Estimated by a model fitted to DFT

Formula  Symmetry  System  Method  Remark  Result
bulk hexagonal BN  -  P on N's site next to P on N's site  ML-HSE06  -  charge-conserving binding energy for P_N(-2) + P_N(0) → P_N–P_N(-2) 0.86 eV
Ge-I  -  interstitial O beside a S atom occupying a Ge site  ML-HSE06  -  pair binding energy (S_Ge(+2) + O_i(0) → S_Ge–O_i(+2)) 0.46 eV
cubic diamond (C)  -  nearest-neighbor pair of oxygen in place of one carbon atom and indium on the carbon site  ML-estimated HSE06  -  binding energy of the complex formed via In_C(-1) + O_C(0) → In_C–O_C(-1) 4.27 eV
zinc-blende InP  -  Ga atom occupying a P site paired with an O interstitial  estimated HSE06  -  binding energy (positive if they attract) (Ga_P(-1) + O_i(0) → Ga_P–O_i(-1)) 0.27 eV
zinc-blende GaAs  -  nearest-neighbour configuration of the F_i defect and Se occupying one As site  ML-HSE06  -  complex binding energy with E_F at the conduction band's bottom 0.46 eV
quartz-type GeO2  -  cobalt atom at an interstitial site beside sulfur on the oxygen site  surrogate HSE06  -  complex binding energy, S_O(+1) + Co_i(+2) → S_O–Co_i(+3) -0.81 eV
rutile SnO2  P42/mnm  1NN complex of the Na_Sn substitutional defect with one Mn atom in an interstitial position  estimated HSE06  shallow levels aren't counted  0/-1 charge-state transition energy above the VBM 2.07 eV
monoclinic HfO2  P21/c  Ba_Hf-Se_O complex  ML-estimated HSE06  -  charge-neutral pair binding energy 2.68 eV
α-Al2O3  -  Mg_Al-Mg_Al complex  ML-HSE06  -  binding energy (positive if they attract) (Mg_Al(0) + Mg_Al(0) → Mg_Al–Mg_Al(0)) 0.46 eV
HfZrO4  Pc  nearest-neighbour pair of substitutional Y on the Zr site and the K_Hf substitutional defect, an ordered alloy  surrogate HSE06  -  fixed-charge binding energy (q = 0) 0.27 eV
monoclinic ZrO2  -  La replacing a Zr atom next to an extra, interstitial Cl atom  ML-predicted HSE06  shallow levels aren't counted  +1/0 ionization level above the VBM 0.95 eV
Nb  Im-3m  vacancy-mediated Al diffusion, bcc, on Nb's site, paired with a vacancy of Nb  ML-r2SCAN  -  long-range migration barrier 1 eV
β-Ga2O3  -  Fe_Ga-F_i complex  surrogate HSE06  -  association energy for Fe_Ga(-1) + F_i(-1) → Fe_Ga–F_i(-2) -0.13 eV
SiC  P63mc  Zr on the Si site paired with a Si vacancy, q = 0, 4H  ML-estimated HSE06  -  hopping barrier for long-range diffusion 5.6 eV
WSe2  -  -1 state of diffusing B interstitials, bulk 2H  ML-predicted r2SCAN  -  migration energy 1.22 eV
zinc-blende GaSb  -  Ta on Ga's site next to interstitial C  estimated HSE06  -  binding energy (positive if they attract) (Ta_Ga(0) + C_i(-2) → Ta_Ga–C_i(-2)) 0.42 eV
α-quartz SiO2  -  Be_Si-Hf_Si complex  surrogate HSE06  -  binding energy (positive if they attract) (between neutral defects) 1.21 eV
bixbyite In2O3  -  Ag substituting for In next to substitutional Zn on the In site  estimated HSE06  -  binding energy for E_F pinned at the host's own trapped hole's level 0.52 eV
wurtzite GaN  P63mc  Ti in place of one Ga atom beside a Si_Ga substitution  surrogate HSE06  -  pair binding energy (Si_Ga(+1) + Ti_Ga(+1) → Si_Ga–Ti_Ga(+2)) -0.43 eV
Cu2O  Pn-3m  B in interstitial configuration in charge state +1, cuprite  ML-HSE06  -  long-range migration barrier 1.05 eV
MgO  Fm-3m  complex of lanthanum in place of one magnesium atom and substitutional strontium on the magnesium sublattice  ML-HSE06  -  binding energy for all-neutral constituents 0.09 eV
diamond cubic Si  Fd-3m  Au_Si-Cu_i complex  ML-HSE06  shallow levels aren't counted  +1/0 ionization level above the VBM 0.31 eV
hafnon, HfSiO4  -  nitrogen atom occupying an oxygen site paired with strontium in place of one hafnium atom  surrogate HSE06  -  binding energy of the +4 complex 2.98 eV
beta-Si3N4  P63/m  Na at a site normally held by Si as a nearest neighbour of one B atom in place of a host Si atom  ML-predicted HSE06  -  binding energy of the pair in charge state -1 1.17 eV
zinc-blende ZnTe  -  Y_Zn bound to a nearest-neighbour Zn vacancy in charge state -1  ML-r2SCAN  -  rate-limiting migration barrier 1.53 eV
Y2O3  -  Se atom at an interstitial site, q = +2, bixbyite  ML-predicted r2SCAN  -  hopping barrier for long-range diffusion 1.55 eV
2H-AlN  -  W at a site normally held by Al next to a single Mn atom replacing Al  ML-predicted HSE06  shallow levels aren't counted  +2/+1 thermodynamic level (from VBM) 1.87 eV
cubic CaF2  -  O_F-V_Ca pair  ML-predicted HSE06  shallow levels aren't counted  -1/-2 level relative to the VBM 3.81 eV
zinc-blende ZnSe  -  Hf on the Zn sublattice in the first coordination shell of substitutional In on the Zn site  ML-estimated HSE06  -  fixed-charge binding energy for Hf_Zn(0) + In_Zn(+1) → Hf_Zn–In_Zn(+1) 0.16 eV
zinc-blende AlAs  F-43m  single I atom replacing As and F occupying one As site side by side  ML-predicted HSE06  -  complex binding energy for total charge +2 0.78 eV
zinc-blende SiGe  F-43m  single Na atom replacing Ge and Bi at a site normally held by Ge on neighbouring sites, an ordered alloy  ML-HSE06  -  binding energy evaluated at the conduction band's bottom 0.68 eV
orthorhombic Si2N2O  -  nearest-neighbor pair of a Zr atom occupying a Si site and an Al atom occupying a Si site  ML-HSE06  -  complex binding energy, Al_Si(-1) + Zr_Si(-2) → Al_Si–Zr_Si(-3) -1.06 eV